# Neural-network predictions for known or invented materials

Sm2Pt3Ga9 (1 0 0) (space group Cmcm) by ML-r2SCAN -> surface energy per unit area 1.23 J m⁻²
Ba2MgSnHgS7 (1 0 0) (space group C2/c) by ML-r2SCAN -> surface energy per unit area 0.37 J m⁻²
KRhSeS (space group R3m), (11-20) surface by ML-r2SCAN+rVV10 -> surface energy per unit area 0.93 J m⁻²
V5MoRh2 (space group Amm2), (311) surface by ML-r2SCAN -> surface energy per unit area 2.94 J m⁻²
Mg5In6Ga (0 1 0) (space group Immm) by ML-r2SCAN -> surface energy per unit area 0.54 J m⁻²
CuGaRh (10-11) (space group R-3m) by ML-r2SCAN -> surface energy per unit area 1.58 J m⁻²
Dy2O2S (dysprosium oxysulfide) (space group P6_3/mmc), (21-30) surface by ML-r2SCAN -> surface energy per unit area 1.25 J m⁻²
CaZr12Al15Ir2 (2 0 1) (space group Cmmm) by ML-r2SCAN -> surface energy per unit area 1.73 J m⁻²
VMn2Rh (1 0 1) (space group Pm) by ML-r2SCAN -> surface energy per unit area 2.13 J m⁻²
La2Th2O7 (10-14) (space group R-3m) by ML-r2SCAN -> surface energy per unit area 0.84 J m⁻²
HgCa2Te3 (space group Imm2), (010) surface by ML-r2SCAN -> surface energy per unit area 0.26 J m⁻²
Sc2Ga2O7 (1 1 0) (space group C2/c) by ML-r2SCAN -> surface energy per unit area 1.07 J m⁻²